Estimated by a model fitted to DFT

compound  theory  remark  work of separation [J/m²]
Fm-3m DyH2(111) on P6/mmm YCu5(0001)  surrogate r2SCAN+rVV10  -  2.07
R-3 ZnSnF6(01-12) on Pbca HfO2(010)  surrogate r2SCAN+rVV10  -  1.83
Cu(111) on top of BaMg2P2(10-11)  surrogate r2SCAN+rVV10  this method failed a lab check: work of separation  1.25
SrAg5(0001) on top of TiW(111) [bcc (111)]  surrogate r2SCAN+rVV10  -  2.8
Mg(10-11) on top of Dy(0001)  surrogate r2SCAN+rVV10  -  1.75
Au(100) on top of LiTl(110)  surrogate r2SCAN+rVV10  -  2.2
Sr(10-10) on top of VNi3(112)  surrogate r2SCAN+rVV10  -  2.28
In(001) on top of SnO(001)  surrogate r2SCAN+rVV10  this method failed a lab check: work of separation  0.36
rhombohedral GeTe(11-20) on top of FeSe2(101)  surrogate r2SCAN+rVV10  -  0.5
YB12(111) on top of hexagonal BN(0001)  surrogate r2SCAN+rVV10  this method failed a lab check: work of separation  0.34
P63/mmc Hf(0001) on P4/nmm Bi2OS2(001)  surrogate r2SCAN+rVV10  this method failed a lab check: work of separation  3.17
I4/mmm MoSi2(101) on I41md NbP(001)  surrogate r2SCAN+rVV10  -  4.11
Tl(10-11) on top of MgCl2(0001)  surrogate r2SCAN+rVV10  this method failed a lab check: work of separation  0.24
trigonal SiO2(10-10) on top of SrCu2O2(100)  surrogate r2SCAN+rVV10  -  2.33
HfS2(0001) on top of CaAgAs(10-10)  surrogate r2SCAN+rVV10  -  0.68
TiSi2(001) (Fddd) on top of Ti2AlN(0001)  surrogate r2SCAN+rVV10  -  4.46
cubic TaN(100) on top of NiSb2(010)  surrogate r2SCAN+rVV10  -  1.5
TaB2(10-11) on top of Co2FeAl(100)  surrogate r2SCAN+rVV10  -  4.56
CuPN2(100) on top of Al4C3(0001)  surrogate r2SCAN+rVV10  -  1.98
BaO(100) on top of Cu2ZnSnS4(100)  surrogate r2SCAN+rVV10  -  0.6
Hf5Ge3(10-10) on top of Bi2TeO6(010)  surrogate r2SCAN+rVV10  this method failed a lab check: work of separation  5.27
FeAl3Si2(110) on top of LaCuO2(11-20)  surrogate r2SCAN+rVV10  this method failed a lab check: work of separation  1.28
Pd2Ge(10-10) on top of Ru(10-10)  surrogate r2SCAN+rVV10  -  3.86
Pm-3m Sc3InN(111) on R-3m PtCoO2(0001)  surrogate r2SCAN+rVV10  -  6.08